Within ML-DFT (r2SCAN), WBe₃ZnN₄ (R3m) is found to have a G-modulus of 148 GPa. Within ML-DFT (r2SCAN), Ir₂FeMg₂(312̄) surface (C2/m) is found to have a γ_surf of 1.53 J m⁻².